Estimates, from a fitted model

# ML-estimated highest phonon frequency ω_max [cm⁻¹]
VBr3O = 879
Co0.89Cu2.11V2O8 = 907
Fe2ZnSe4 = 269
GeTe2Fe = 231
CaCu2GeS4 = 403
Ca4Ga2N = 416
Sr2Al2O5 = 853
PdSe2I = 251
GdO2 = 745
Er4NaMg = 186
Cs3LiYPd2F11 = 578
LiNiAs = 342
Ba2SrWO6 = 820
LaBi12Ru4 = 188
CClP = 1597
AsCoNa = 292
Co2LuO6Sc (R3) = 698
HfSi0.245Pt0.735 = 320
RbNaSO4 = 1174
GaAs0.38P0.62 = 371
Nd2Pb2S7 = 359
CoAg(PO3)2 = 1201
Bi0.11Sb1.89Te3 = 162
LiGaSn = 264